Compound	Space group	Case	Functional	Remark	Result
Cr5Ge3	I4/mcm	neutral Cr vacancy, Cr-rich	ML-r2SCAN	-	defect formation enthalpy ΔHf 0.17 eV
AlO_x-inserted amorphous SiO2/HfO2 at a cation dose of 3.6×10¹⁴ cm⁻²	-	-	ML-r2SCAN	a learned potential made the glass; this method failed a lab check; the HfO2 is largely crystalline	Vth change 0.200 V
W4TiC5	No. 194	(20-23) slab	ML-r2SCAN	-	surface formation energy 3.63 J/m2
Aea2 Si2CN4(100) on P3221 SiO2(10-10)	-	-	ML-r2SCAN+rVV10	this method failed a lab check	interfacial work of separation 2.80 J/m2
BeCsAsO4	No. 33	-	ML-r2SCAN	-	average linear thermal expansion coefficient at 300 K 12.7 ×10⁻⁶ K⁻¹
amorphous 65.9HfO2·13.6Al2O3·20.5GeO2	-	-	ML-r2SCAN+rVV10	a learned potential made the glass	E 137 GPa
fcc Zn	-	dilute solid solution of gallium	ML-r2SCAN	-	enthalpy of solution from the pure element 0.18 eV
TiS3(001) [P21/m] contacted by TaSi2(10-10) [P6422]	-	-	ML-r2SCAN+rVV10 with HSE06 band edges	this method failed a lab check	n-type Schottky barrier height 0.22 eV
Ga3Ti5Si	No. 193	Ti_{i} diffusion, path: the easiest	ML-r2SCAN on a learned potential's paths	-	diffusion barrier 0.32 eV
amorphous Hf61Au39 oxide	-	-	ML-r2SCAN with HSE06's shift	a learned potential made the glass; this method failed a lab check	predicted Tauc bandgap Eg 3.73 eV
TaScO4	No. 13	N_{O}, at the chemical potential limit most favorable to the defect	ML-r2SCAN with HSE06 band edges	further charges may be stable	ΔHf (EF = E_VBM + Eg/2) 1.66 eV
Sb2Se3(100) [Pnma] contacted by Hf2Si(101) [I4/mcm]	-	-	ML-r2SCAN+rVV10 with HSE06 band edges	this method failed a lab check	n-type Schottky barrier height 0.52 eV
amorphous Nb0.7Zr0.3O2.35 on monolayer WSe2	-	-	ML-r2SCAN with hybrid band edges	a learned potential made the glass; this method failed a lab check	electron injection barrier -0.21 eV
amorphous 54.1SiO2·43.9SnO2·2Ga2O3	-	-	ML-r2SCAN+rVV10	a learned potential made the glass	ΔE_form -2.34 eV/atom
amorphous Sb5B27Te58Se10	-	-	ML-r2SCAN+rVV10	a learned potential made the glass	E 22.0 GPa
TiLa2Si	No. 86	(100) slab	ML-r2SCAN	-	vacuum work function 2.70 eV